Estimated by a model fitted to DFT

According to estimated r²SCAN+rVV10, Pnma TiSi(001) on Pm-3n Nb3Ge(111) has a work of separation of 3.8 J/m². According to estimated r²SCAN+rVV10, I4/mmm SrGa4(101) on P-6m2 NbN(10-10) has a work of separation of 1.3 J/m².